Crystal & Theory & Result \\
\hline
Pa-3 SrN2O6(100) on P4/nmm Bi2OS2(001) & ML-r2SCAN+rVV10 with HSE06 band edges & valence-band offset (SrN2O6 minus Bi2OS2) -3.85 eV \\
Cu3VSe4(110) on top of Si(110) & ML-r2SCAN+rVV10 with HSE06 band edges & valence-band offset (Cu3VSe4 minus Si) -0.38 eV \\
GaP(110) on top of BaF2(110), coincidence cell 2 & ML-r2SCAN+rVV10 with HSE06 band edges & valence-band offset (GaP minus BaF2) 5.20 eV \\
Pmn21 Ag3PSe4(010) on P63/mmc MoS2(0001), fit 2 & ML-r2SCAN+rVV10 with HSE06 band edges & valence-band offset (Ag3PSe4 minus MoS2) -0.05 eV \\
triclinic HfZrO4(001) [baddeleyite (001)] on top of ZnSe(100) & ML-r2SCAN+rVV10 with HSE06 band edges & valence-band offset (HfZrO4 minus ZnSe) -2.79 eV \\
Ba2ZrO4(001) on top of GaP(100) & ML-r2SCAN+rVV10 with HSE06 band edges & valence-band offset (Ba2ZrO4 minus GaP) -2.49 eV \\
P42/mnm MgF2(110) on I41/amd NbBO4(110) & ML-r2SCAN+rVV10 with HSE06 band edges & valence-band offset (MgF2 minus NbBO4) -2.35 eV \\
KMgH3(100) on top of Ta3N5(023) & ML-r2SCAN+rVV10 with HSE06 band edges & valence-band offset (KMgH3 minus Ta3N5) -0.27 eV \\
GaSb(110) on top of ZnO(10-10), coincidence cell 2 & ML-r2SCAN+rVV10 with HSE06 band edges & valence-band offset (GaSb minus ZnO) 2.49 eV \\
MgF2(100) on top of Ag5SbS4(110) & ML-r2SCAN+rVV10 with HSE06 band edges & valence-band offset (MgF2 minus Ag5SbS4) -5.15 eV \\
AlP(111)A on top of Mg2Ge(111) & ML-r2SCAN+rVV10 with HSE06 band edges & valence-band offset (AlP minus Mg2Ge) -1.17 eV \\
BaMg2Bi2(0001) on top of As2Te3(100) & ML-r2SCAN+rVV10 with HSE06 band edges & valence-band offset (BaMg2Bi2 minus As2Te3) 0.98 eV \\
Fm-3m CsF(100) on F-43m GaP(110) & ML-r2SCAN+rVV10 with HSE06 band edges & valence-band offset (CsF minus GaP) -1.86 eV \\
hexagonal MoS2(0001) on top of Ba2CaWO6(112) & ML-r2SCAN+rVV10 with HSE06 band edges & valence-band offset (MoS2 minus Ba2CaWO6) 1.58 eV \\
RbCaF3(100) on top of CaUO4(01-12) & ML-r2SCAN+rVV10 with HSE06 band edges & valence-band offset (RbCaF3 minus CaUO4) -2.45 eV \\
F-43m CuI(110) on P-3m1 SrMg2Bi2(0001) & ML-r2SCAN+rVV10 with HSE06 band edges & valence-band offset (CuI minus SrMg2Bi2) -1.20 eV \\